Surrogate-model predictions (not calculations)

MgAl2O4 (P4122), (001) surface, from the bulk band edges by ML-r2SCAN+U → ionization potential 7.09 eV
CsNaGeO₃ (010) (Pna2₁, orthorhombic), from the bulk band edges by ML-r2SCAN → ionization potential 3.82 eV
calcium fluoride (CaF₂) (P4₂/mnm, tetragonal), (110) face, from the bulk band edges by ML-HSE06 → ionization potential 10.34 eV
AgCuVO₄ (110) (I4̄, tetragonal), from the bulk band edges by ML-r2SCAN → ionization potential 6.55 eV
YbPdF₆ (32̄1̄2) (R3̄, rhombohedral), from the bulk band edges by ML-r2SCAN → ionization potential 7.84 eV
Ca₃MgSe₄ (111) (P4/mmm, tetragonal), from the bulk band edges by ML-r2SCAN+rVV10 → ionization potential 4.98 eV
ScGaO₃ (011̄2) (R3̄, rhombohedral), from the bulk band edges by ML-HSE06 → ionization potential 7.13 eV
ordered Sr₀.₅Ca₀.₅O₂ (310) (I4₁/amd, tetragonal), from the bulk band edges by ML-HSE06 → ionization potential 5.43 eV